The numbers that follow are not calculations or measurements: all are machine-learned estimates of what the specified method would give. Some random noise has been added.

For copper at an interstitial site at the interface of RhGe (MnP type) on Ge(001) (remark: an idealized interface), the segregation energy (energy change on moving the dopant from inside the semiconductor to its most stable interface site) expected from ML-predicted r2SCAN is -1.7 eV.
The ML-predicted r2SCAN+rVV10 result for the work of separation (relaxed, with the impurity staying on whichever surface gives the lower energy) of NiSi(011) (MnP structure) coated with Sb(0001), with chromium at a dose of 5.0e14 cm^-2 at the boundary (remark: this method has passed no lab check, and failed one on pairs that react) is about 1.60 J/m².
This section concerns Co on Hf's site next to interstitial Na in HfO2 (Pca21), whose E_bind (neutral pair from neutral constituents, positive = bound) in ML-predicted HSE06 is about 5.8 eV.
The table lists the ML-predicted r2SCAN+rVV10 relaxed separation work (lower of the values for leaving the impurity on the film or on the substrate) for Pd(111) on ZrO2(210) (polar orthorhombic hafnia structure) with hydrogen at a dose of 3.4e14 cm^-2 trapped beneath the film (remark: this method failed a lab check: a work of adhesion's change between two substrates) as 1.2 J/m².
The ML-predicted HSE06 functional places the binding energy of the complex (neutral defects, positive = bound) for Co on Ge's site next to Sb on Si's site in zinc-blende SiGe (F-43m, an ordered alloy) at 1.5 eV.
Going by ML-predicted r2SCAN+rVV10, the relaxed film-substrate work of separation for CuAu(101) on Zr-terminated ZrB2(0001) (aluminium diboride structure) with sulfur at an areal density of 6.4 nm^-2 between them (remark: this method has passed no lab check, and failed one on pairs that react) should be about 1.01 J/m².
This section concerns the (C$_{O}$–Sr$_{Al}$) defect complex in theta-Al$_{2}$O$_{3}$, whose binding energy (positive if they attract) (between neutral defects) in ML-predicted HSE06 is about 1.0 eV.
As for the magnesium-on-Si substitution at the interface of Ag on Si(110) (remark: an idealized interface), the segregation energy with ML-predicted r2SCAN comes out at -2.94 eV.
The table lists the ML-predicted HSE06 association energy for neutral pair from neutral constituents (positive if bound) for a pair made of Zr at an interstitial site and Mn at an interstitial site in gallium arsenide (GaAs) as 1.6 eV.
Estimated binding energy Eb (energy cost of separating the pair) for neutral pair from neutral constituents for a Br–Pt defect pair (Br_N–Ptᵢ) in beta-silicon nitride (ML-predicted HSE06): 1.12 eV.
The ML-predicted HSE06 functional places the interstitial binding energy (relative to the existing neutral cluster and a distant neutral interstitial, positive if bound) for platinum at an interstitial site trapped by the vacancy-dopant cluster Ga2V in Si-I at about 3.98 eV.
Our ML-predicted r2SCAN estimate of the interfacial segregation energy for phosphorus substituting for Si at the Si3Ge(001) face beneath a layer of amorphous Y2Zr2O7 (remark: an idealized interface; a learned potential made the glass) is about -0.8 eV.
At the ML-predicted HSE06 level, the binding energy (neutral defects, positive means attraction) for the (Cd_{In}–Mo_{i}) defect complex in InP (indium phosphide) is 2.1 eV.
Within the ML-predicted r2SCAN+rVV10 approximation, the impurity-modified work of separation for the Cr(110)/YSi(111) (CrB structure) boundary decorated with 9.6e14 atoms/cm² of carbon (remark: this method has passed no lab check, and failed one on pairs that react) takes the value about 2.9 J/m².
The ML-predicted HSE06 number for the binding energy (positive if they attract) (between neutral defects) of the Hfᵢ-H(O) associate in antiferrodistortive TiSrO₃ is 0.58 eV.
We consider an interface between VGe2 and Si(001) containing the indium-on-Si substitution (remark: an idealized interface), for which the ML-predicted r2SCAN segregation energy (dopant energy at the best interface site minus that inside the semiconductor) is -1.6 eV.
Based on ML-predicted HSE06, the binding energy (positive if they attract) (between neutral defects) for the S–Se complex (S_i–Se_O) in hafnium silicate (I4_1/amd) is estimated at 0.9 eV.
For Se on Si's site next to interstitial Ru in diamond cubic Si (Fd-3m), we find the ML-predicted HSE06 binding energy (energy released on pairing) for neutral pair from neutral constituents to be 0.9 eV.
